Estimates, from a fitted model

# ML-estimated C11 [GPa]; ML-estimated heat conductivity [W m⁻¹ K⁻¹]
Tl9As3N2O14 | 42.0 0.77
MnFeNi2 | 173 69
Pt0.8Li0.2 (Fm-3m) | 294 49.8
CoTi5Eu2Sr6O20 | 265 2.31
F2 | 6.3 2.33
CuFeGe | 196 11.2
SiIrO4 | 437 17.1
Cs0.2Rb0.8Cl | 36.7 1.19
Ga4Rh5Fe | 272 21.7
Mg2LiI5 | 32.3 0.71
InLa | 62 13.2
Sm2Te2O7 | 132 1.63
AgCdNO4 | 79 1.08
Zn0.9Tl0.1 | 117 37.4
V3P | 346 9.5
NdLiO2 | 180 2.47
RuAl3 | 243 9.8
Cl8Fe3Na2 | 39.7 1.16
FeSeO3 | 106 3.10
BaNi2B2C | 227 27.1
ReV | 503 74
MgRbBr3 (Pm-3m) | 43.3 0.92
Fe0.17Ni0.83 | 248 106
Zn0.99Au0.01 | 159 113